Learned estimates of DFT results for real and hypothetical materials (not first-principles results)

ML-r2SCAN run on Al2O3 with a crystalline Re3Ru overlayer (remark: a learned potential made the glass; this method failed a lab check) finished: effective work function = 4.70 eV
ML-r2SCAN run on Au3Co on amorphous ZrO2 (remark: a learned potential made the glass; this method failed a lab check) finished: effective work function = 4.70 eV